Machine-learning estimates, not calculations

When the Fe_Hf-O_i complex in HfO2 (space group Pca21) is calculated with surrogate HSE06 (remark: shallow levels aren't counted), the -1/-3 thermodynamic level (from VBM) is 2.53 eV. We ran ML-estimated r2SCAN on interstitial Pt atoms carrying total charge +1 in bixbyite Y2O3 and found that its kinetic barrier to long-range diffusion is 1.2 eV. When migration of interstitial He in InGaZnO4 (space group P2/m) (ordered crystalline, charge +2) is calculated with ML-estimated r2SCAN, the hopping barrier for long-range diffusion is 1.25 eV. We ran surrogate HSE06 on P on O's site next to interstitial Li in B1 MgO and found that its stabilization energy of the pair in P_O(+1) + Li_i(+1) → P_O–Li_i(+2) is -0.12 eV. When Cu at a site normally held by Al as a nearest neighbour of a vacancy left by a missing O atom in α-Al2O3 is calculated with estimated HSE06 (remark: shallow levels aren't counted), the charge transition level (0/-1) below the conduction band minimum is 3.54 eV. When Ca on C's site next to O on C's site in 4H-SiC (space group P63mc) is calculated with ML-HSE06, the defect-pair binding energy for Ca_C(+1) + O_C(+2) → Ca_C–O_C(+3) is 0.63 eV. When interstitial Mn next to interstitial O in m-ZrO2 is calculated with ML-predicted HSE06 (remark: shallow levels aren't counted), the +1/0 thermodynamic level (from VBM) is 2.35 eV. When a vacancy of C next to interstitial Cu in C (space group Fd-3m) is calculated with estimated HSE06, the binding energy at E_F = the valence band's top is 3.28 eV.